# Properties predicted by machine learning (not calculations)

ML-r2SCAN with hybrid band edges run on MoS2 monolayer–a-Y0.7Ga0.3O1.5 interface (remark: a learned potential made the glass; this method failed a lab check) finished: conduction band offset (Y0.7Ga0.3O1.5 relative to MoS2) = 2.85 eV
ML-DFT (r2SCAN) run on Ti2RuGe4 (Cmcm) finished: electron-phonon resistivity at 300 K = 67 μΩ-cm
ML-r2SCAN+rVV10 with HSE06 band edges run on Rh(100) contact to SnSe monolayer (remark: this method failed a lab check) finished: Schottky barrier height for electrons = 0.42 eV
ML-DFT (r2SCAN) run on Ti2Be3 (P-3m1) finished: heat of formation = -0.14 eV atom⁻¹
ML-r2SCAN+rVV10 run on NbN(100) contact to GaTe monolayer finished: ideal work of separation (unrelaxed) = 0.86 J/m^2
ML-DFT (r2SCAN) run on Hf4Ta2Rh3C3 (C2/c) finished: predicted VBM–CBM gap = 0.00 eV
ML-DFT (r2SCAN) run on Na2Li2NpO4 (C2/m) (remark: without LO-TO splitting) finished: top zone-centre optical mode = 631 cm⁻¹
ML-r2SCAN+rVV10 run on cubic ZnGa2O4(100) covered by tetragonal MoO2(101) (remark: this method failed a lab check) finished: work of separation per unit area = 2.49 J/m^2
ML-DFT (r2SCAN) run on WMo3Re4 (Pm) finished: bulk elastic modulus = 331 GPa
ML-r2SCAN, from the Fermi surface run on Hf2Zn3 (P4/mmm) finished: average plasma frequency = 4.09 eV
ML-hybrid DFT (HSE06) run on Y2MoO6 (001) (P2_12_12_1), from the bulk band edges finished: ionization energy = 8.46 eV
ML-DFT (r2SCAN) run on TiPt5Si (P4/mmm) finished: predicted VBM–CBM gap = 0.00 eV
ML-HSE06 + spin-orbit coupling run on In0.75Ga0.25As0.6875P0.3125/InAs heterojunction grown on GaSb(001) (remark: this method failed a lab check) finished: conduction band offset Ec(InAs) − Ec(In0.75Ga0.25As0.6875P0.3125) = -0.15 eV
ML-DFT (r2SCAN) run on beta-cobalt metal, dilute Cr dopant finished: heat of solution ΔH_sol from the pure element = 0.36 eV
ML-r2SCAN+rVV10 run on Ti-terminated Ti2GaC(0001)–Ir(111) interface (remark: this method failed a lab check) finished: interface separation energy = 6.35 J/m^2
ML-DFT (r2SCAN) run on InAl26P27 (F-43m) finished: bulk elastic modulus = 90 GPa
ML-r2SCAN with HSE06 band edges run on orthorhombic zirconium phosphate tungstate, O vacancy (V_O), growth conditions giving the lowest defect formation energy (remark: further charges may be stable) finished: defect formation enthalpy with the Fermi energy at midgap = 1.87 eV
ML-r2SCAN+rVV10 run on TlInTe2 (I4/mcm) finished: isotopically pure average lattice thermal conductivity at 300 K (r2SCAN, BTE) = 0.59 W/m-K
ML-r2SCAN with HSE06 band edges run on Ru2P on GaN(000-1) (remark: this method failed a lab check) finished: Schottky barrier height for electrons = 1.10 eV
ML-r2SCAN+rVV10 run on MgCd2P2 (0001) (P-3m1) finished: ionization energy = 4.10 eV
ML-DFT (r2SCAN) run on Cu2WO5 (100) (C2/m), from the bulk band edges finished: ionization energy = 6.32 eV
ML-DFT (r2SCAN) run on SrAgAu10 (Pmmm) finished: plasma frequency = 5.62 eV
ML-r2SCAN+rVV10 run on glassy Al–Hf–Y–O (22.6 at.% Al, 11.7 at.% Hf, 3.4 at.% Y and 62.3 at.% O) (remark: a learned potential made the glass) finished: Young's modulus E = 148 GPa